Surrogate-model predictions

{"formula": "β-Co(111) with a LiGa(111) overlayer", "xc": "surrogate r²SCAN+rVV10", "separation work [J m-2]": 2.5}
{"formula": "P4/mbm Nb3Si2(100) on P42/mmc PtS(101)", "xc": "surrogate r²SCAN+rVV10", "remark": "this method failed a lab check: work of separation", "separation work [J m-2]": 3.6}
{"formula": "CoAsS(010) with a LuS(100) overlayer", "xc": "surrogate r²SCAN+rVV10", "remark": "this method failed a lab check: work of separation", "separation work [J m-2]": 2}
{"formula": "Cmcm CrB(111) on F-43m AlAs(110)", "xc": "surrogate r²SCAN+rVV10", "remark": "this method failed a lab check: work of separation", "separation work [J m-2]": 1.8}